ML-DFT-HSE06 predicts that a-Al-Mg-Si-O (cation ratio Al:Mg:Si = 71:22:7) (remark: a learned potential made the glass) has a predicted band gap including tail states of 5.05 eV.